Estimated by a model fitted to DFT

Formula & Symmetry & System & Functional & Remark & Transition level above valence band (+2/+1) [eV] \\
\hline
cubic Y$_{2}$O$_{3}$ & #206 & nitrogen at an interstitial site paired with substitutional copper on the yttrium site & estimated hybrid DFT (HSE06) & shallow levels aren't counted & 1.07 \\